A fitted model's guesses for known or invented materials (not first-principles results)

ML-DFT (r2SCAN) predicts that Hf2Pt2AlBi (I-42d, No. 122) (at 300 kelvin) has a median lifetime of heat-carrying phonons of 44 ps.